Machine-learning estimates, not calculations

At the ML-estimated HSE06 level, the Sc_Si-Ni_i pair in 4H-SiC (remark: shallow levels aren't counted) shows a transition level above valence band (+1/0) of 0.69 eV.